Rough figures, taken from calculations and perturbed at random.

Approximate r2SCAN puts the metastable acceptor ionization energy (0/-1) for the Va_{Hf}-Ti_{Hf} associate in tetragonal HfSiO4 (I4_1/amd, #141) at about 0.5 eV.
Modelling Ga migration by the interstitial mechanism in La2O3 (P-3m1, hexagonal, charge +1) with approximate HSE06, one finds that the 2D migration barrier in the (0 0 1) plane is 1.45 eV.
Approximate r²SCAN+rVV10 with HSE06 band edges valence band offset of ZrNI with respect to SnS for a SnS/ZrNI van der Waals heterostructure (remark: this method failed a lab check: barrier for holes): about -0.30 eV.
Within approximate r²SCAN+rVV10 with HSE06 band edges, the valence band offset of MoS2 with respect to Bi2Te2Se for a Bi2Te2Se/MoS2 van der Waals heterostructure (remark: this method failed a lab check: barrier for holes) comes to -0.65 eV.
The short answer is that the approximate r2SCAN 3D migration barrier for B diffusing interstitially in zinc-blende GaSb (singly positive) is about 0.54 eV.
Q: What is the approximate r2SCAN (+1/-1) level relative to the valence band maximum for Ba on Hf's site next to Nb on Hf's site in monoclinic HfO2 (P21/c) (remark: the host may rearrange around Ba_Hf–Nb_Hf(+1))? A: about 0.81 eV.
